formula, symmetry, method, static permittivity
C29H20CoN2O3P, No. 5, ML-r²SCAN, 3.8
HgBr2, No. 217, ML-PBE0, 9
AlSbO4, Cmmm, "ML-r2SCAN+U, with HSE06's ε∞", 10
CeSb2W4ClO11, No. 2, ML-r2SCAN+U and HSE06, 16